Predictions of a model fitted to DFT for real and hypothetical materials

Task: estimate the ML-DFT (r2SCAN) result for triclinic HfZn$_{18}$Co$_{4}$Pt$_{2}$ (space group P$\bar{1}$, No. 2).
Answer: localized surface plasmon resonance quality factor −ε$_{1}$/ε$_{2}$ at 633 nm 0.1

Task: estimate the ML-r2SCAN+rVV10 result for SrZnBi2 (space group P4/nmm).
Answer: localized surface plasmon resonance quality factor −ε$_{1}$/ε$_{2}$ at 633 nm 0.0

Task: estimate the ML-DFT (r2SCAN) result for ScZrNi2 (space group Amm2).
Answer: localized surface plasmon resonance quality factor −ε$_{1}$/ε$_{2}$ at 633 nm 0.1

Task: estimate the ML-DFT (r2SCAN) result for rhombohedral Sr$_{12}$MgZnBi$_{2}$ (space group R3m, No. 160).
Answer: localized surface plasmon resonance quality factor −ε$_{1}$/ε$_{2}$ at 633 nm 0.5

Task: estimate the ML-DFT (r2SCAN) result for YNi3Zn2 (space group Cmmm).
Answer: localized surface plasmon resonance quality factor −ε$_{1}$/ε$_{2}$ at 633 nm 0.5

Q: What does ML-DFT (r2SCAN) give for orthorhombic MgAu$_{6}$Zn$_{5}$ (space group Immm, No. 71)?
A: The localized surface plasmon resonance quality factor −ε$_{1}$/ε$_{2}$ at 633 nm is 0.9.

Task: estimate the ML-DFT (r2SCAN) result for rhombohedral Ca$_{12}$La$_{5}$Y$_{15}$Mg$_{4}$Al$_{4}$ (space group R$\bar{3}$, No. 148).
Answer: localized surface plasmon resonance quality factor −ε$_{1}$/ε$_{2}$ at 633 nm 0.5

Q: What does ML-DFT (r2SCAN) give for hexagonal Zr$_{2}$Ir$_{3}$Cu (space group P6$_{3}$/mmc, No. 194)?
A: The localized surface plasmon resonance quality factor −ε$_{1}$/ε$_{2}$ at 633 nm is 0.0.